Estimates for ideal, clean interfaces

{"compound": "cubic CoSi(110)/δ-Ni₂Si(001) interface", "method": "ML-predicted r2SCAN+rVV10", "ideal work of separation [J/m2]": 3.53}
{"compound": "rhombohedral Ga₂O₃(011̄2)/tetragonal CaMoO₄(001) interface", "method": "ML-predicted r2SCAN+rVV10", "ideal work of separation [J/m2]": 1.61}
{"compound": "hexagonal PdTe(101̄0)/orthorhombic HfGeTe₄(010) interface", "method": "ML-predicted r2SCAN+rVV10", "remark": "this method failed a lab check: work of separation", "ideal work of separation [J/m2]": 0.37}
{"compound": "P-3m1 TiTe2(0001) on Pnma Pt2Ge3(001)", "method": "ML-predicted r2SCAN+rVV10", "ideal work of separation [J/m2]": 0.71}
{"compound": "FeB-type ZrSi(210)–TiAl(101) interface", "method": "ML-predicted r2SCAN+rVV10", "remark": "this method has passed no lab check, and failed one on pairs that react", "ideal work of separation [J/m2]": 3.1}
{"compound": "P63/mcm Sc5Si3(10-10) on Cc BiScO3(010)", "method": "ML-predicted r2SCAN+rVV10", "remark": "this method failed a lab check: work of separation", "ideal work of separation [J/m2]": 3.84}
{"compound": "In₂O₃(112̄0) (corundum type)–Cu(001) interface", "method": "ML-predicted r2SCAN+rVV10", "remark": "this method failed a lab check: a work of adhesion's change between two substrates", "ideal work of separation [J/m2]": 1.68}
{"compound": "cubic Xe(110)/eulytite-type Bi₄Ge₃O₁₂(110) interface", "method": "ML-predicted r2SCAN+rVV10", "ideal work of separation [J/m2]": 0.26}
{"compound": "A15 Cr₃Si(111)/cubic Cu₃Au(111) interface", "method": "ML-predicted r2SCAN+rVV10", "ideal work of separation [J/m2]": 3.45}
{"compound": "Ca-terminated orthorhombic perovskite-type CaTiO₃(010)–Mo(110) interface", "method": "ML-predicted r2SCAN+rVV10", "remark": "this method failed a lab check: a work of adhesion's change between two substrates", "ideal work of separation [J/m2]": 1.36}
{"compound": "tetragonal Nb₃B₂(110)/CsCl-type SmRh(111) interface", "method": "ML-predicted r2SCAN+rVV10", "ideal work of separation [J/m2]": 4.06}
{"compound": "cubic HoTe(100)/antifluorite Ir₂P(100) interface", "method": "ML-predicted r2SCAN+rVV10", "ideal work of separation [J/m2]": 2.99}
{"compound": "bcc Cs(110)/orthorhombic LaGaO₃(100) interface", "method": "ML-predicted r2SCAN+rVV10", "remark": "this method failed a lab check: work of separation", "ideal work of separation [J/m2]": 0.56}
{"compound": "cubic perovskite-type KMgF₃(110)–Ta(110) interface", "method": "ML-predicted r2SCAN+rVV10", "remark": "this method failed a lab check: a work of adhesion's change between two substrates", "ideal work of separation [J/m2]": 0.79}
{"compound": "bcc Mo(111)/hexagonal MgTe(101̄0) interface", "method": "ML-predicted r2SCAN+rVV10", "remark": "this method failed a lab check: work of separation", "ideal work of separation [J/m2]": 1.84}
{"compound": "NaTl-type LiGa(100)/cubic SrTl(110) interface", "method": "ML-predicted r2SCAN+rVV10", "ideal work of separation [J/m2]": 1.27}
{"compound": "tetragonal RbN₃(100)/rhombohedral Bi₂Se₃(0001) interface", "method": "ML-predicted r2SCAN+rVV10", "ideal work of separation [J/m2]": 0.23}
{"compound": "hcp Os(101̄0)/rhombohedral CaCN₂(011̄2) interface", "method": "ML-predicted r2SCAN+rVV10", "remark": "this method failed a lab check: work of separation", "ideal work of separation [J/m2]": 1.1}
{"compound": "fcc Cu(111)/orthorhombic Ag₃PS₄(010) interface", "method": "ML-predicted r2SCAN+rVV10", "remark": "this method failed a lab check: work of separation", "ideal work of separation [J/m2]": 1.28}
{"compound": "hexagonal Zr₅Al₃C(101̄0)/hexagonal Be(101̄1) interface", "method": "ML-predicted r2SCAN+rVV10", "ideal work of separation [J/m2]": 3.06}
{"compound": "cubic YPd₃(110)/fcc Rh(110) interface", "method": "ML-predicted r2SCAN+rVV10", "ideal work of separation [J/m2]": 3.72}
{"compound": "bcc W(100)/hexagonal Mg(0001) interface", "method": "ML-predicted r2SCAN+rVV10", "ideal work of separation [J/m2]": 3}
{"compound": "bcc Na(100)/trigonal BaMg₂Bi₂(0001) interface", "method": "ML-predicted r2SCAN+rVV10", "remark": "this method failed a lab check: work of separation", "ideal work of separation [J/m2]": 0.57}
{"compound": "R-3m Bi(0001) on P-3m1 La2O3(01-11)", "method": "ML-predicted r2SCAN+rVV10", "remark": "this method failed a lab check: work of separation", "ideal work of separation [J/m2]": 0.39}
{"compound": "P-62m TaN(10-10) on Fm-3m Co2MnAl(110)", "method": "ML-predicted r2SCAN+rVV10", "ideal work of separation [J/m2]": 3.82}
{"compound": "hexagonal MnTe(0001)/cubic InP(110) interface", "method": "ML-predicted r2SCAN+rVV10", "ideal work of separation [J/m2]": 0.42}
{"compound": "P6/mmm FeSn(0001) on F-43m HoAuSn(110)", "method": "ML-predicted r2SCAN+rVV10", "remark": "this method failed a lab check: work of separation", "ideal work of separation [J/m2]": 2.43}
{"compound": "P42/mnm TaO2(100) on P6/mmm LaCu2(0001)", "method": "ML-predicted r2SCAN+rVV10", "ideal work of separation [J/m2]": 1.55}
{"compound": "Pnnm PtGe2(110) on P63/mcm Zr5Al3C(0001)", "method": "ML-predicted r2SCAN+rVV10", "ideal work of separation [J/m2]": 3.25}
{"compound": "ε-ZnO₂H₂(001)/orthorhombic Si₂CN₄(100) interface", "method": "ML-predicted r2SCAN+rVV10", "ideal work of separation [J/m2]": 1.53}
{"compound": "orthorhombic IrGe(011)/orthorhombic BaGeO₃(001) interface", "method": "ML-predicted r2SCAN+rVV10", "remark": "this method failed a lab check: work of separation", "ideal work of separation [J/m2]": 1.05}
{"compound": "fcc Pt(100)/hexagonal KSnAs(101̄0) interface", "method": "ML-predicted r2SCAN+rVV10", "remark": "this method failed a lab check: work of separation", "ideal work of separation [J/m2]": 2.34}